Estimates, from a fitted model

Property summary for Mg5K2Ge3 (I4/mmm, No. 139): ML-estimated lattice constant c, 11.3 Å.